| formula | space group | functional | modulus of rigidity (G) [GPa] |
|---|---|---|---|
| LiScAg2Se4 | I-42m | ML-r2SCAN+rVV10 | 6.3 |